A fitted model's guesses for possibly hypothetical materials (not calculations).

According to ML-r2SCAN+U, a NaSmCoWO6(100) slab (space group P2_1) has a filled surface states above valence top of 0.167 eV.
According to ML-DFT-r2SCAN, a CrTa2O8(110) slab (space group P-43n) has a filled surface states above valence top of 0.60 eV.
According to ML-DFT-r2SCAN, a TlAuTe(110) slab (space group Pbca) has a filled surface states above valence top of 0.126 eV.
At the ML-DFT-r2SCAN level, the (110) surface of Ba7Hf(AcO3)6 (space group P2221) shows a filled surface states above valence top of 0.181 eV.